Output of a DFT surrogate for known or invented materials (not calculations).

ML-DFT-r2SCAN run on MnGa4Ni3PtRh6 [R-3m, no. 166] finished: predicted band gap = 0.00 eV
ML-r2SCAN+rVV10 run on Ta2Ti2Nb2N3Cl6 [Pm, no. 6] finished: predicted band gap = 0.00 eV
ML-DFT-r2SCAN run on Ti2ZnSi2HgO10 [P21, no. 4] finished: predicted band gap = 2.95 eV
ML-r2SCAN+rVV10 run on MgScAlO4 [P2/m] finished: predicted band gap = 4.49 eV
ML-DFT-r2SCAN run on WCo2 [Immm, no. 71] finished: predicted band gap = 0.00 eV
ML-DFT-r2SCAN run on La2Ga7Fe2Rh [P4mm, no. 99] finished: predicted band gap = 0.00 eV
ML-DFT-r2SCAN run on IrBe2 [I4/mmm] finished: predicted band gap = 0.00 eV
ML-r2SCAN+rVV10 run on K16LiTi8Mn7H48 [Fm-3m, no. 225] finished: predicted band gap = 0.00 eV